Estimated by a model fitted to DFT

crystal, method, remark, result
film of calcium (111) on tungsten disilicide (001), ML-estimated r²SCAN+rVV10, "this method has passed no lab check, and failed one on pairs that react", interface separation energy 2.82 J m⁻²
Fm-3m Pd(111) on R-3m RbLuSe2(10-14), ML-estimated r²SCAN+rVV10, this method failed a lab check: work of separation, work of separation per unit area 1.38 J m⁻²
P63/mmc Ru(10-10) on P63/mmc Cd(10-10), ML-estimated r²SCAN+rVV10, -, work of separation per unit area 3.18 J m⁻²
film of aluminum (001) on TiSi-ended pentatitanium trisilicide (0001), ML-estimated r²SCAN+rVV10, "this method has passed no lab check, and failed one on pairs that react", interface separation energy 2.42 J m⁻²
dimolybdenum carbide (010) on a ruthenium diantimonide (010) substrate, ML-estimated r²SCAN+rVV10, this method failed a lab check: work of separation, work of separation per unit area 2.63 J m⁻²
iron platinum (001) on a hafnium diboride (11-20) substrate, ML-estimated r²SCAN+rVV10, -, work of separation per unit area 4.59 J m⁻²
tantalum triselenide (001) on a potassium bromide (100) substrate, ML-estimated r²SCAN+rVV10, this method failed a lab check: work of separation, work of separation per unit area 0.24 J m⁻²
R-3m NaInS2(10-14) on Pm-3m PbTiO3(100), ML-estimated r²SCAN+rVV10, -, work of separation per unit area 1.21 J m⁻²